{"compound": "PdCu on AlN(0001)", "method": "ML-r2SCAN with HSE06 band edges", "remark": "this method failed a lab check", "n-type Schottky barrier height [eV]": 2.73}
{"compound": "Na2HfTl3H2F11", "space_group": "No. 73", "method": "ML-r²SCAN", "static k value": 14.3}
{"compound": "Re(0001)/NaTaO3(001)", "method": "ML-r2SCAN+rVV10", "remark": "this method failed a lab check", "work of separation [J/m^2]": 1.41}
{"compound": "AuTa4S8", "space_group": "No. 216", "method": "ML-r²SCAN", "formation enthalpy [eV/atom]": -1.05}
{"compound": "Er5Si3 on β-Ga2O3(100)", "method": "ML-r2SCAN with HSE06 band edges", "remark": "this method failed a lab check; 4f levels left out", "n-type Schottky barrier height [eV]": 0.02}
{"compound": "amorphous Sb9Si9S82", "method": "an ML model of a learned potential", "density [g/cm³]": 2.32}
{"compound": "CuCrZrS4", "space_group": "No. 8", "system": "Zr-site Y, Δμ at the growth limit of lowest defect ΔH_f", "method": "ML-r2SCAN with HSE06 band edges", "remark": "further charges may be stable", "formation energy with the Fermi level at midgap [eV]": 0.74}
{"compound": "Al0.8125Ga0.1875N/ZnO on AlN(10−10)", "method": "ML-HSE06 with spin–orbit coupling", "remark": "this method failed a lab check", "valence band offset ΔE_v (positive if lower in ZnO) [eV]": -0.79}
{"compound": "MgVN2", "space_group": "No. 33", "method": "ML-r²SCAN", "plasma energy ħω_p [eV]": 0.68}
{"compound": "a-Ge47Si6Sb11S36 (at.%)", "method": "ML-r2SCAN+rVV10", "remark": "a learned potential made the glass", "E [GPa]": 42.5}
{"compound": "Rh5Pt2Mg2", "space_group": "P-1", "method": "ML-r²SCAN", "estimated band-gap energy [eV]": 0.00}
{"compound": "Sr4Sn3Si(BO3)8", "space_group": "No. 2", "method": "ML-HSE", "estimated band-gap energy [eV]": 5.93}